Surrogate-model predictions

We ran ML-predicted r2SCAN+rVV10 on trigonal TiTe₂(0001) on top of Heusler Co₂MnSn(111) and found that its interfacial work of separation is 1.71 J m⁻².